Estimates, from a fitted model

# ML-estimated forbidden gap [eV]; ML-estimated Young's modulus E [GPa]; ML-estimated formation enthalpy [eV/atom]; ML-estimated θ_D [kelvin]; ML-estimated static dielectric constant
Sn2K2Br3I3 2.1, 17.9, -1.12, 125, 17
Bi6Cd0.45Cu2.55S10I (Pnma) 0.78, 48.8, -0.37, 195, 43
Cd0.14Zn0.86Se (F-43m) 2.5, 70, -0.83, 256, 9
Dy5.4Al0.6MgSn2S14 2.2, 81, -1.73, 288, 17
BiOBr0.16I0.84 1.7, 49.4, -1.01, 149, 39
Ce0.75Y0.25ZnSbO 0.57, 72, -1.84, 237, 27
Cu2Hg0.95Zn0.05GeTe4 0.48, 54, -0.16, 193, 17
Er0.77Sc0.23CuCa0.03O2 3.6, 117, -2.66, 349, 11
Co0.402Rh0.268Se2 0.61, 130, -0.37, 309, 18
Al2Sr3As4 1.6, 73, -1.08, 273, 15
Ga1.6In0.4S3 3.1, 58, -0.94, 282, 10
LiBSi0.9Ge0.1O4 7.7, 173, -2.83, 768, 5.7
KB3P2O10 7.8, 82, -2.62, 522, 5.1
ZnAgAsSe4 1.5, 44.1, -0.29, 198, 12
Sr0.32Cd3.68As2F3 1.5, 64, -1.41, 233, 17
In1.31Ga0.69Se3 2.0, 45.4, -0.71, 202, 11
B5.94In0.06P 3.3, 438, -0.34, 1190, 7.7
Sb0.96Bi0.04SI 1.8, 27.2, -0.32, 148, 55
TmInSe3 1.7, 45.7, -1.35, 185, 13
TmV1.84P0.16BiO8 2.7, 115, -2.56, 357, 24
Ag3SBr0.57I0.43 1.0, 30.5, -0.23, 141, 15
BaErNaS3 3.5, 72, -2.19, 273, 12
Se3.6Te0.4V3 0.46, 108, -0.87, 292, 17
Ti0.3Ge0.7O2 3.5, 269, -2.33, 687, 21
Gd4Sr3O9 5.2, 139, -3.51, 364, 21
Sn0.85Pb0.15N2 1.8, 254, 0.28, 498, 21
Mg0.6Ca0.4GeN2 3.8, 189, -0.79, 580, 11
Pr0.2Er0.8AgS2 2.3, 70, -1.51, 235, 16
Zn6Si5Cl2O15 5.6, 101, -2.51, 442, 7.1
LiBeB0.75Cr0.25O3 4.0, 145, -2.70, 721, 6.8
K3Al3Si7S20 4.0, 37.5, -1.14, 288, 8.0
BiKS2O8 4.1, 57, -1.67, 309, 18